# Approximate values from a learned model (not simulated directly)

intermetallic Sr3Ag in C2/m | ML-r²SCAN | Drude plasma frequency calculated with r2SCAN 2.8 eV
CaPd5P3 in Cmcm | ML-r²SCAN | plasma energy ħω_p 2.8 eV
intermetallic FeCo2Al4 in I4/mmm | ML-r²SCAN | plasma energy ħω_p 3.0 eV
CoPd2 in I4/mmm | ML-r2SCAN, from the Fermi surface | average plasma frequency ω_p 6.7 eV
NiRh3Si8 in Pm-3m | ML-r²SCAN | plasma energy ħω_p 5.3 eV
Bi2AsO6 in C2/c | ML-r²SCAN | plasma energy ħω_p 1.2 eV
Dy2Zn3Sb3Au6S14 in P1 | ML-r²SCAN | plasma energy ħω_p 1.3 eV
ZrTi4Fe4Te2P2 in I4mm | ML-r²SCAN | plasma energy ħω_p 2.3 eV